Surrogate-model predictions

Compound	Theory	Remark	Work of separation W_sep [J m⁻²]
GaP(111)A on a SrCuAs(0001) substrate	ML-estimated r2SCAN+rVV10	-	0.87
P21/m ZrSe3(001) on R-3m NiBr2(0001)	ML-estimated r2SCAN+rVV10	-	0.24
HoS(100) on a LiF(100) substrate	ML-estimated r2SCAN+rVV10	this method failed a lab check: work of separation	0.64
Fm-3m Pb(110) on P42/mnm Ti2N(110)	ML-estimated r2SCAN+rVV10	-	2.62
4H SiC(0001)A on Fm-3m NaI(100)	ML-estimated r2SCAN+rVV10	-	0.44
Ce(001)–Ti-terminated CaTiO3(010) interface	ML-estimated r2SCAN+rVV10	this method failed a lab check: a work of adhesion's change between two substrates	2.29
Fm-3m YP(100) on I4/mmm KrF2(101)	ML-estimated r2SCAN+rVV10	this method failed a lab check: work of separation	4.4
Sc(0001)–WB(110) interface	ML-estimated r2SCAN+rVV10	this method has passed no lab check, and failed one on pairs that react	4.16